Surrogate-model predictions

formula & functional & work of separation [J m⁻²] \\
\hline
Im-3m W (110)/P6/mmm YbSi2 (10-11) & surrogate r2SCAN+rVV10 & 3.5 \\
Fd-3m Bi2Sn2O7 (110)/Fm-3m CaF2 (110) & surrogate r2SCAN+rVV10 & 0.8 \\
R-3m Bi (01-12)/P4/mbm Hf3Si2 (110) & surrogate r2SCAN+rVV10 & 2.7 \\